A fitted model's guesses for possibly hypothetical materials (not simulated directly).

We ran ML-r2SCAN+rVV10 with HSE06 band edges on monolayer SnSe2 on PdTe2 (remark: this method failed a lab check) and found that its φ_Bn is 0.17 eV.

We ran ML-r²SCAN on a-(SiO₂)₀.₅₅₁(Y₂O₃)₀.₂₁(Ta₂O₅)₀.₁₅₂(Al₂O₃)₀.₀₈₇ (remark: a learned potential made the glass) and found that its formation energy E_f is -3.21 eV per atom.

We ran ML-HSE06 + spin-orbit coupling on an AlGaSb (Al fraction 0.0625)/In₀.₅Al₀.₅As₀.₃₁₂₅Sb₀.₆₈₇₅ heterostructure on a (110) InP substrate (remark: this method failed a lab check) and found that its VBM of Al₀.₀₆₂₅Ga₀.₉₃₇₅Sb relative to In₀.₅Al₀.₅As₀.₃₁₂₅Sb₀.₆₈₇₅ is 0.29 eV.

We ran ML-r2SCAN+rVV10 on bilayer CrTeBr (remark: this method failed a lab check) and found that its work of adhesion is 0.248 J m-2.

When a crystalline Mo₃WC₄/a-HfO₂ gate stack is calculated with ML-r²SCAN (remark: a learned potential made the glass; this method failed a lab check), the effective metal work function is 4.32 eV.

When P2₁/m HfSe₃(001) grown on I-43m Li₃NbO₄(100) is calculated with ML-r2SCAN+rVV10 (remark: this method failed a lab check), the interfacial work of separation is 0.35 J m-2.

When the (111) surface plane of TaZn₃ (Pm-3m, #221) is calculated with ML-r²SCAN, the surface energy per unit area is 2.18 J m-2.

When the (10-11) surface plane of ReAu₁₁Bi₆Ba₁₂Te₆ (P-3, #147) is calculated with ML-RPBE, the RPBE adsorption energy of S is -1.24 eV.

We ran ML-HSE06 + spin-orbit coupling on a CdSeTe (Te fraction 0.625)/HgMgTe (Hg fraction 0.5625) heterostructure on a (001) CdTe substrate (remark: this method failed a lab check) and found that its CBM of Hg₀.₅₆₂₅Mg₀.₄₃₇₅Te relative to CdSe₀.₃₇₅Te₀.₆₂₅ is 0.02 eV.

When the (10-12) surface of Sr3Mg3Al6SiGe9 (P-3m1) is calculated with ML-r²SCAN, the work function Φ is 3.84 eV.

We ran ML-r²SCAN on Co2PdPt (P-6m2) (remark: without LO-TO splitting) and found that its highest optical phonon frequency at Γ is 242 cm-1.

When SrHgO2 (P6322) is calculated with ML-r²SCAN, the electron effective mass is 0.67 m_0.